Estimated by a model fitted to DFT

estimated r2SCAN predicts that diffusing Cu interstitials [0] in SiC (3C) has a migration barrier of 1.28 eV.